Learned estimates of DFT results.

We ran ML-r²SCAN with HSE06's shift on amorphous Al0.55B0.24Si0.21O0.642N0.642 (remark: a learned potential made the glass; this method failed a lab check) and found that its estimated Tauc bandgap Eg is 4.9 eV.

We ran ML-r²SCAN with HSE06's shift on amorphous 66.7TeO2–24.7Ta2O5–8.7Bi2O3 (mol%) (remark: a learned potential made the glass; this method failed a lab check) and found that its estimated Tauc bandgap Eg is 3.8 eV.

We ran ML-r²SCAN with HSE06's shift on amorphous Sb20Te58S22 (remark: a learned potential made the glass; this method failed a lab check) and found that its estimated Tauc bandgap Eg is 0.6 eV.

When amorphous 40ZrO2–30HfO2–30GeO2 (mol%) is calculated with ML-r²SCAN with HSE06's shift (remark: a learned potential made the glass; this method failed a lab check), the estimated Tauc bandgap Eg is 5.2 eV.

We ran ML-r²SCAN with HSE06's shift on amorphous 96SiO2–4GeO2 (mol%) (remark: a learned potential made the glass; this method failed a lab check) and found that its estimated Tauc bandgap Eg is 7.1 eV.

When amorphous C51W22Te16Zr11 oxide is calculated with ML-r²SCAN with HSE06's shift (remark: a learned potential made the glass; this method failed a lab check), the estimated Tauc bandgap Eg is 4.1 eV.

When amorphous Zr20Te80 is calculated with ML-r²SCAN with HSE06's shift (remark: a learned potential made the glass; this method failed a lab check), the estimated Tauc bandgap Eg is 0.8 eV.

When amorphous Si76Ta16Ba8 oxynitride with 15% N is calculated with ML-r²SCAN with HSE06's shift (remark: a learned potential made the glass; this method failed a lab check), the estimated Tauc bandgap Eg is 4.5 eV.

We ran ML-r²SCAN with HSE06's shift on amorphous 66.3SiO2–12.4Ga2O3–21.3ZrO2 (mol%) (remark: a learned potential made the glass; this method failed a lab check) and found that its estimated Tauc bandgap Eg is 5.7 eV.

When amorphous 77.3TeO2–22.7La2O3 (mol%) is calculated with ML-r²SCAN with HSE06's shift (remark: a learned potential made the glass; this method failed a lab check), the estimated Tauc bandgap Eg is 3.8 eV.

When amorphous Zr53La38Hf9 oxide is calculated with ML-r²SCAN with HSE06's shift (remark: a learned potential made the glass; this method failed a lab check), the estimated Tauc bandgap Eg is 5.2 eV.

When amorphous 29Bi2O3–47.3GeO2–23.7La2O3 (mol%) is calculated with ML-r²SCAN with HSE06's shift (remark: a learned potential made the glass; this method failed a lab check), the estimated Tauc bandgap Eg is 3.7 eV.

When amorphous Ge41Se47Si12 is calculated with ML-r²SCAN with HSE06's shift (remark: a learned potential made the glass; this method failed a lab check), the estimated Tauc bandgap Eg is 1.0 eV.

When amorphous Ga49Ge4Se47 is calculated with ML-r²SCAN with HSE06's shift (remark: a learned potential made the glass; this method failed a lab check), the estimated Tauc bandgap Eg is 1.4 eV.

We ran ML-r²SCAN with HSE06's shift on amorphous B0.59La0.41O1.186N0.209 (remark: a learned potential made the glass; this method failed a lab check) and found that its estimated Tauc bandgap Eg is 4.9 eV.

We ran ML-r²SCAN with HSE06's shift on amorphous Si0.93P0.07O1.857N0.119 (remark: a learned potential made the glass; this method failed a lab check) and found that its estimated Tauc bandgap Eg is 7.1 eV.

When amorphous Ge15As3Ca54Se28 is calculated with ML-r²SCAN with HSE06's shift (remark: a learned potential made the glass; this method failed a lab check), the estimated Tauc bandgap Eg is 2.1 eV.

When amorphous Sb37Ge35Se28 is calculated with ML-r²SCAN with HSE06's shift (remark: a learned potential made the glass; this method failed a lab check), the estimated Tauc bandgap Eg is 0.3 eV.

We ran ML-r²SCAN with HSE06's shift on amorphous Ge7Se47Hf46 (remark: a learned potential made the glass; this method failed a lab check) and found that its estimated Tauc bandgap Eg is 2.4 eV.

When amorphous Si69Ta31 oxide is calculated with ML-r²SCAN with HSE06's shift (remark: a learned potential made the glass; this method failed a lab check), the estimated Tauc bandgap Eg is 5.3 eV.

We ran ML-r²SCAN with HSE06's shift on amorphous Ge80Mg14Na6 oxide (remark: a learned potential made the glass; this method failed a lab check) and found that its estimated Tauc bandgap Eg is 4.3 eV.

When amorphous 50.4Al2O3–49.6GeO2 (mol%) is calculated with ML-r²SCAN with HSE06's shift (remark: a learned potential made the glass; this method failed a lab check), the estimated Tauc bandgap Eg is 4.7 eV.

We ran ML-r²SCAN with HSE06's shift on amorphous 41.3Al2O3–41.3HfO2–17.5B2O3 (mol%) (remark: a learned potential made the glass; this method failed a lab check) and found that its estimated Tauc bandgap Eg is 6.0 eV.

When amorphous 63Al2O3–37Sc2O3 (mol%) is calculated with ML-r²SCAN with HSE06's shift (remark: a learned potential made the glass; this method failed a lab check), the estimated Tauc bandgap Eg is 5.8 eV.